According to ML-r2SCAN+rVV10, BiAgSrAs [P4/nmm, tetragonal] has an estimated bandgap of 0.00 eV. According to ML-r2SCAN meta-GGA, Ni3GaGe3Sb9 [R-3, rhombohedral] has an estimated bandgap of 0.00 eV. At the ML-r2SCAN meta-GGA level, Ni4Zn4Pd3 [Immm, orthorhombic] shows an estimated bandgap of 0.00 eV. At the ML-r2SCAN meta-GGA level, BaNa2Te2 [P-3m1, trigonal] shows an estimated bandgap of 2.75 eV.